Approximate values from a learned model for materials that may not exist (not simulated directly)

Pt3Cr (space group Cmce), Vac_Cr× defect, Cr-rich regime by ML-DFT-r2SCAN => formation energy 2.1 eV